# Machine-learning estimates for materials that may not exist (not calculations)

[ML-r²SCAN with HSE06 band edges] Ni3B on ZnO(0001) (remark: this method failed a lab check): n-type SBH = -0.06 eV
[ML-DFT-r2SCAN] Na (P63/mmc), dilute Mg solute: solution energy E_sol (elemental solute reference) = 0.36 eV